Within ML-r²SCAN, a neutral S vacancy in CaIn2S4 in Cmcm (S-rich) is found to have a defect formation enthalpy ΔH<sub>f</sub> of 1.93 eV.
F-43m AlP(110) covered by P6<sub>3</sub>mc MoN(10-10) was studied in ML-r2SCAN+rVV10 (remark: this method failed a lab check), where its work of interfacial separation equals 1.93 J m⁻².
Within ML-r2SCAN with hybrid band edges, amorphous Hf0.9Sm0.1O1.95 on monolayer WSe2 (remark: a learned potential made the glass; this method failed a lab check; 4f levels left out) is found to have a conduction band offset (barrier for electrons) of 1.68 eV.
Within ML-r2SCAN+rVV10, Fm-3m TiN(100) covered by R-3m SrCN<sub>2</sub>(01-12) (remark: this method failed a lab check) is found to have a work of interfacial separation of 0.83 J m⁻².
Within ML-r2SCAN+rVV10, the ML InSe/Zn(0001) interface is found to have a work of separation without relaxation of 0.35 J m⁻².
amorphous ZrO<sub>2</sub>-SnO<sub>2</sub> (26 mol% SnO<sub>2</sub>, balance ZrO<sub>2</sub>) was studied in ML-r²SCAN (remark: a learned potential made the glass), where its static dielectric constant equals 20.6.
Within ML-r²SCAN, an ordered ZnSiAs<sub>0.5</sub>P<sub>1.5</sub>(001) slab in C2, monoclinic is found to have a specific surface energy of 1.00 J m⁻².
Within ML-r2SCAN with HSE06 band edges, TiAl2 on GaN(000-1) (remark: this method failed a lab check) is found to have a φ<sub>Bn</sub> of 0.52 eV.
Within an ML model of a dielectric-dependent hybrid + SOC, a Ba<sub>0.5</sub>Sr<sub>0.5</sub>Zr<sub>0.5</sub>Sn<sub>0.5</sub>O<sub>3</sub>/Ba<sub>0.5</sub>Pb<sub>0.5</sub>Zr<sub>0.5</sub>Hf<sub>0.5</sub>O<sub>3</sub> heterostructure (substrate: Ba<sub>0.5</sub>Pb<sub>0.5</sub>Zr<sub>0.5</sub>Hf<sub>0.5</sub>O<sub>3</sub>(001)) (remark: this method failed a lab check) is found to have an electron barrier from Ba<sub>0.5</sub>Sr<sub>0.5</sub>Zr<sub>0.5</sub>Sn<sub>0.5</sub>O<sub>3</sub> into Ba<sub>0.5</sub>Pb<sub>0.5</sub>Zr<sub>0.5</sub>Hf<sub>0.5</sub>O<sub>3</sub> of -1.09 eV.
Lu<sub>6</sub>Zn<sub>9</sub>Cu<sub>2</sub>O<sub>19</sub> in P-1, triclinic was studied in ML-r²SCAN, where its low-frequency dielectric constant equals 12.1.
an Y<sub>6</sub>SnP<sub>2</sub>S<sub>3</sub>(010) slab in C2/m, monoclinic was studied in ML-GGA-PBEsol, where its work function φ equals 3.10 eV.
LiTaSiO<sub>5</sub> in C2/c, monoclinic was studied in ML-HSE, where its optical permittivity ε<sub>opt</sub> equals 3.38.